Co2Cu4MnNi4 in C2, No. 5; ML-DFT (r2SCAN); R at λ = 650 nm 64.3 %
Pd3Sr2Zn6 in P-62m, No. 189; ML-DFT (r2SCAN); R at λ = 650 nm 71.5 %
GeLaMg2Sn in I4mm, No. 107; ML-DFT (r2SCAN); R at λ = 650 nm 53.2 %
Hf4MnPt in I422, No. 97; ML-DFT (r2SCAN); R at λ = 650 nm 59.5 %
Sc4IrSe3 in I4/mmm; ML-r2SCAN+rVV10; R at λ = 650 nm 26.7 %
Y2Sc2Ga2S in I4/mmm; ML-DFT (r2SCAN); R at λ = 650 nm 52.2 %
GaLa2Mg3Ti4 in C2/m, No. 12; ML-DFT (r2SCAN); R at λ = 650 nm 60.0 %
Ge2Ni7Si in I4/mmm, No. 139; ML-DFT (r2SCAN); R at λ = 650 nm 65.2 %
Pd4Rh4Sr3 in I-43m, No. 217; ML-DFT (r2SCAN); R at λ = 650 nm 62.8 %
La3Mg4Pd4 in Immm, No. 71; ML-DFT (r2SCAN); R at λ = 650 nm 63.3 %
AgAu6La2 in C2/m, No. 12; ML-DFT (r2SCAN); R at λ = 650 nm 58.4 %
BaLa6Ag in Pm-3; ML-DFT (r2SCAN); R at λ = 650 nm 69.5 %